Estimates for ideal, clean interfaces

GaP(111)A [F-43m] grown on Mg3Sb2(0001) [P-3m1] by ML-estimated r²SCAN+rVV10 => work of separation 1.18 J m-2
Fe(100) [Im-3m] grown on SrNb4O6(001) [P4/mmm] by ML-estimated r²SCAN+rVV10 => work of separation 2.82 J m-2
I4/mmm WSi2(101) on Im-3m Na(100) by ML-estimated r²SCAN+rVV10 => work of separation 1.53 J m-2
CuPd(110) on K-ended KMgF3(001) (cubic perovskite structure) by ML-estimated r²SCAN+rVV10 (remark: this method failed a lab check: a work of adhesion's change between two substrates) => work of separation 0.38 J m-2
Y6WO12(11-20) [R-3] grown on RbSmSe2(10-14) [R-3m] by ML-estimated r²SCAN+rVV10 => work of separation 0.86 J m-2
MoN(10-11) [P6_3mc] grown on MoO2(101) [P4_2/mnm] by ML-estimated r²SCAN+rVV10 => work of separation 2.7 J m-2
BaCu4S3(010) [Cmcm] grown on NaHoS2(0001) [R-3m] by ML-estimated r²SCAN+rVV10 => work of separation 0.96 J m-2
Co2MnSi(111) [Fm-3m] grown on Nb3Se4(11-20) [P6_3/m] by ML-estimated r²SCAN+rVV10 => work of separation 2.01 J m-2
CoGe2(201) [Cmce] grown on NiF2(100) [P4_2/mnm] by ML-estimated r²SCAN+rVV10 (remark: this method failed a lab check: work of separation) => work of separation 0.5 J m-2
FePt(101) [P4/mmm] grown on SrPd2(111) [Fd-3m] by ML-estimated r²SCAN+rVV10 => work of separation 2.36 J m-2
Im-3m Na(110) on Fm-3m Co2FeGa(100) by ML-estimated r²SCAN+rVV10 => work of separation 1.6 J m-2
Fm-3m LaTe(100) on I-42m V3S(110) by ML-estimated r²SCAN+rVV10 => work of separation 1.38 J m-2
CuAu(101)/scheelite-type BaWO4(101) stack by ML-estimated r²SCAN+rVV10 (remark: this method failed a lab check: a work of adhesion's change between two substrates) => work of separation 0.51 J m-2
Ta3Al2C(100) [P4_132] grown on TaNi2(112) [I4/mmm] by ML-estimated r²SCAN+rVV10 => work of separation 5.24 J m-2
Sr3SnO(110) [Pm-3m] grown on Au(111) [Fm-3m] by ML-estimated r²SCAN+rVV10 => work of separation 1.4 J m-2
Pnna SnWO4(010) on F-43m BN(110) by ML-estimated r²SCAN+rVV10 => work of separation 0.36 J m-2
Ag(110) [Fm-3m] grown on Y2Ti2O7(110) [Fd-3m] by ML-estimated r²SCAN+rVV10 (remark: this method failed a lab check: work of separation) => work of separation 0.69 J m-2
P-6m2 NbN(10-11) on Cmcm TaB(010) by ML-estimated r²SCAN+rVV10 => work of separation 4.28 J m-2
Fe4N(111) [Pm-3m] grown on SiS2(100) [Ibam] by ML-estimated r²SCAN+rVV10 (remark: this method failed a lab check: work of separation) => work of separation 0.8 J m-2
Pm-3m TmAu(110) on Fd-3m ZnGa2O4(110) by ML-estimated r²SCAN+rVV10 (remark: this method failed a lab check: work of separation) => work of separation 2.54 J m-2
SiO2(10-11) [P3_221] grown on Ag2O(100) [Pn-3m] by ML-estimated r²SCAN+rVV10 => work of separation 1.91 J m-2
I4/mmm WSi2(001) on Pnma NiSi(011) by ML-estimated r²SCAN+rVV10 => work of separation 3.29 J m-2
SiTe2(10-10) [P-3m1] grown on ZnS(111)A [F-43m] by ML-estimated r²SCAN+rVV10 (remark: this method failed a lab check: work of separation) => work of separation 0.81 J m-2
P3121 Se(10-10) on P-3m1 AgScSe2(10-10) by ML-estimated r²SCAN+rVV10 => work of separation 0.3 J m-2
In(110) [I4/mmm] grown on ZnO(11-20) [P6_3mc] by ML-estimated r²SCAN+rVV10 (remark: this method failed a lab check: work of separation) => work of separation 1.09 J m-2
BaSiN2(010) [Cmce] grown on Th3Sb4(110) [I-43d] by ML-estimated r²SCAN+rVV10 => work of separation 0.52 J m-2
HfN(100) [Fm-3m] grown on CuAu3(110) [Pm-3m] by ML-estimated r²SCAN+rVV10 => work of separation 2.48 J m-2
Pm-3m LaMg(100) on P63/mmc RhTe(10-11) by ML-estimated r²SCAN+rVV10 => work of separation 3.48 J m-2
Cr3C(001) [Pnma] grown on ErMg(110) [Pm-3m] by ML-estimated r²SCAN+rVV10 => work of separation 3.63 J m-2
YSi2(001) [I4_1/amd] grown on ScAs(100) [Fm-3m] by ML-estimated r²SCAN+rVV10 => work of separation 1.15 J m-2
TiIr3(111) [Pm-3m] grown on V8N(100) [P4_2/mnm] by ML-estimated r²SCAN+rVV10 => work of separation 5.89 J m-2
Li(100) [Im-3m] grown on ZrOS(100) [P2_13] by ML-estimated r²SCAN+rVV10 (remark: this method failed a lab check: work of separation) => work of separation 2.06 J m-2